Values estimated by a neural network for possibly hypothetical materials:

Task: estimate the ML-DFT-r2SCAN result for Ca<sub>6</sub>AgIn (No. 139).
Answer: room-temperature resistivity 22.8 μΩ·cm

Q: What does ML-DFT-r2SCAN give for ScRhSi<sub>2</sub> (No. 63)?
A: The room-temperature resistivity is 26.5 μΩ·cm.

Task: estimate the ML-DFT-PBEsol result for SrIrSi (No. 63).
Answer: room-temperature resistivity 24.8 μΩ·cm

Q: What does ML-DFT-r2SCAN give for ZnCuGe<sub>2</sub>C<sub>2</sub> (No. 14)?
A: The room-temperature resistivity is 16.4 μΩ·cm.

Task: estimate the ML-PBEsol + spin-orbit coupling result for Pt2Te13 (P21/m).
Answer: room-temperature resistivity 82 μΩ·cm

Task: estimate the ML-PBEsol + spin-orbit coupling result for VW<sub>5</sub>Ir<sub>6</sub> (No. 71).
Answer: room-temperature resistivity 16.6 μΩ·cm

Task: estimate the ML-DFT-PBEsol result for Pm<sub>2</sub>EuFe<sub>3</sub>Ge<sub>3</sub>Ru<sub>6</sub> (No. 14).
Answer: room-temperature resistivity 95 μΩ·cm

Task: estimate the ML-PBEsol + spin-orbit coupling result for La<sub>2</sub>GaIn<sub>8</sub> (No. 123).
Answer: room-temperature resistivity 26.3 μΩ·cm

Task: estimate the ML-PBEsol + spin-orbit coupling result for Sr<sub>24</sub>Mg<sub>8</sub>Zn<sub>12</sub>InPd<sub>2</sub> (No. 204).
Answer: room-temperature resistivity 109 μΩ·cm

Q: What does ML-DFT-PBEsol give for Pd<sub>2</sub>AgAl<sub>8</sub> (No. 71)?
A: The room-temperature resistivity is 12.7 μΩ·cm.

Q: What does ML-DFT-PBEsol give for FeMg (No. 123)?
A: The room-temperature resistivity is 13.6 μΩ·cm.

Q: What does ML-DFT-PBEsol give for BaTi<sub>4</sub>V<sub>2</sub>C<sub>2</sub>N<sub>8</sub> (No. 148)?
A: The room-temperature resistivity is 98 μΩ·cm.

Task: estimate the ML-DFT-PBEsol result for Mg3Ga24Ni4Hg (P4/mmm).
Answer: room-temperature resistivity 24.9 μΩ·cm

Task: estimate the ML-DFT-r2SCAN result for Ti<sub>7</sub>Nb<sub>7</sub>InPt<sub>7</sub> (No. 35).
Answer: room-temperature resistivity 48 μΩ·cm

Q: What does ML-DFT-r2SCAN give for Y<sub>6</sub>CoSb<sub>2</sub> (No. 189)?
A: The room-temperature resistivity is 117 μΩ·cm.

Task: estimate the ML-DFT-r2SCAN result for Sc<sub>4</sub>Nb<sub>15</sub>Cr<sub>3</sub>Ru<sub>8</sub> (No. 123).
Answer: room-temperature resistivity 35.9 μΩ·cm